triclinic Mn2FeGaO6 (P1) by ML-r2SCAN+U+rVV10 shifted to the HSE06 gap -> static refractive index n(0) 2.41
interface between Ca(111) and KBr(001) by ML-r2SCAN+rVV10 (remark: this method failed a lab check) -> contact angle θ 125 degrees
monoclinic ZnSnAsP (Cc) by ML-r2SCAN+rVV10 and r2SCAN -> square of the largest thickness-shear coupling factor k 0.1 %
Ge17B17N3 (P-1) by ML-r2SCAN+rVV10 -> density-of-states mass m_d* for holes 0.98 m₀
trigonal MnAl5Co4Ni2Ir (P3) by ML-r²SCAN -> interband contribution to ε_2 at 0.75 eV 32.5
Hf2PtBa2AuZn2 (P-4m2) by ML-r²SCAN -> second-order elastic constant C66 21.4 GPa
Nb3Ge(110) (Pm-3n)/ScF3(110) (Pm-3m) stack by ML-r2SCAN+rVV10 with HSE06 band edges (remark: this method failed a lab check) -> p-type Schottky barrier height 6.90 eV
rhombohedral BaMg2V2O8 (R-3), (01-12) facet by ML-r2SCAN+U -> position of filled surface states above the valence band edge 0.469 eV